This document contains no calculations or measurements, only machine-learned estimates of what each named method would give. Some random noise has been added.

Here the solute segregation energy (energy with the dopant at its preferred interface site less that with it in the semiconductor) for the Sb-on-Si substitution at the plane of contact between Mg and Si(110) (remark: an idealized interface) is given by ML-estimated r2SCAN as -1.2 eV.
ML-estimated r2SCAN work of separation (relaxed, with the impurity staying on whichever surface gives the lower energy) for La(111)/anti-rutile-type Ti2N(101) with 4.4 atoms/nm² of B between film and substrate (remark: not checked against measurements): 2.5 J/m².
For a pair of adjacent defects in InGaZnO4 (P2/m) comprising Ta on the Zn sublattice and the Al-on-In substitution, we find the ML-estimated HSE06 pair binding energy (energy of the isolated neutral defects minus that of the neutral pair) to be 0.28 eV.
We report the ML-estimated HSE06 neutral-pair binding energy for BN (P63/mmc) with In at a site normally held by B sitting right next to an interstitial Ag atom as 2.0 eV.
ML-estimated r2SCAN+rVV10 relaxed separation work (lower of the values for leaving the impurity on the film or on the substrate) for the Re(0001)-on-Hf-ended orthorhombic perovskite-type SrHfO3(010) interface carrying O at 2/3 monolayer coverage (remark: this method failed a lab check: a work of adhesion's change between two substrates): 1.2 J/m².
In the ML-estimated HSE06 description of a vacant site bordered by one C and two Te in substitutional positions in germanium (remark: all defects neutral), the total binding energy is about 4.7 eV.
For reference, the ML-estimated r2SCAN work of separation for the Cd(0001)/HfC(001) (rock salt structure) interface after the addition of 0.93 ML of S (remark: not checked against measurements) is 1.13 J/m².
The neutral-interstitial binding energy that ML-estimated HSE06 assigns to the Zn interstitial attached to a vacancy decorated with three Bi on adjacent substitutional sites in Si (Fd-3m) is 2.65 eV.
ML-estimated HSE06 puts the pair stabilization energy (energy saved by combining two neutral defects into a neutral complex) for bixbyite Y2O3 with substitutional In on the Y site sitting right next to Zr occupying one Y site at about 0.94 eV.
What does ML-estimated HSE06 give for the pairwise binding energy of the W_i defect directly beside one Re atom in place of a host Ge atom in Ge (Fd-3m) (remark: all defects neutral)? about 2.5 eV.
ML-estimated r2SCAN predicts the segregation energy for interstitial Al at the boundary between SiGe(110) and a film of Pt (fcc) (remark: an idealized interface) to be about -3.82 eV.
In the case of the nearest-neighbour pair of one S atom in place of a host Si atom and Pd at a site normally held by Si in SiGe, the complex binding energy (sum of the two neutral formation energies minus that of the neutral pair) from ML-estimated HSE06 is 1.85 eV.
The ML-estimated HSE06 data give the pair dissociation energy (energy needed to split the neutral pair into isolated neutral defects) for a defect pair in zinc-blende GaP with an interstitial Zr atom next to the Hf-on-Ga substitution as 0.63 eV.
ML-estimated r2SCAN puts the interface segregation energy (referenced to the dopant inside the semiconductor, negative if the best interface site attracts it) for interstitial Ni at the boundary between SiGe(110) and a film of Ni2Si (remark: an idealized interface) at -1.22 eV.
Applied to interstitial N placed at the Zr3Si2-on-Ge(111) interface (remark: an idealized interface), ML-estimated r2SCAN gives the segregation energy (energy change on moving the dopant from inside the semiconductor to its most stable interface site) as -3.2 eV.
The segregation energy (negative when the best interface site is more stable than a site inside the semiconductor) obtained with ML-estimated r2SCAN for the B_i defect placed at the Cr3Si-on-Si(001) interface (remark: an idealized interface) is about -1.6 eV.
ML-estimated HSE06 binding energy (neutral pair relative to its separate neutral parts, positive if bound) for the nearest-neighbour pair of a single Si vacancy and Na occupying one Hf site in hafnon, HfSiO4: 3.5 eV.
We consider the Ni(001)/Pd-ended PdCoO2(0001) (delafossite structure) interface with H impurities at 1.3e15 cm⁻² (remark: not checked against measurements), for which the ML-estimated r2SCAN relaxed work of separation (cost per unit area of detaching the film, with the impurity on the more favourable face) is 3.2 J/m².
